Estimates from a network trained on simulations for possibly hypothetical materials (not first-principles results)

Crystal  Space group  Theory  Remark  Result
cubic Ti6VCoS12  Pm-3m, #221  ML-r2SCAN  -  formation energy -1.44 eV per atom
amorphous B20Ta62Zr18  -  ML-r2SCAN  a learned potential made the glass  density 12.98 g/cm³
beta-rubidium oxalate  -  ML-r2SCAN  -  static dielectric constant 5.38
a-Al2O3 covered by crystalline WAlC2, with 7 O/nm² at the interface  -  ML-r2SCAN  a learned potential made the glass; this method failed a lab check  effective work function 4.50 eV